Surrogate-model predictions

Crystal & Theory & Remark & Work per unit area to separate the interface into two free surfaces [J m-2] \\
\hline
bcc Ta(111) on top of cubic LaRu$_{2}$(111) & surrogate r²SCAN+rVV10 & - & 3.61 \\
fcc Co(111) on top of cubic InP(111)B & surrogate r²SCAN+rVV10 & this method failed a lab check: work of separation & 2.69 \\
fluorite-type PtIn$_{2}$(110) on top of bcc V(110) & surrogate r²SCAN+rVV10 & - & 3.22 \\
hexagonal Tc(0001) on top of rhombohedral Sr$_{2}$NI(10-14) & surrogate r²SCAN+rVV10 & this method failed a lab check: work of separation & 1.34 \\
β-Ta$_{2}$N(10-10) on top of trigonal Ti$_{2}$O(01-11) & surrogate r²SCAN+rVV10 & - & 3.47 \\
I4/mmm TiH2(101) on P-3m1 ZrTe2(0001) & surrogate r²SCAN+rVV10 & - & 0.58 \\
tetragonal InBi(001) on top of tetragonal TiAl$_{3}$(001) & surrogate r²SCAN+rVV10 & - & 1.42 \\
Pnma BaCu2Se2(100) on Pm-3m KTaO3(110) & surrogate r²SCAN+rVV10 & - & 1.4 \\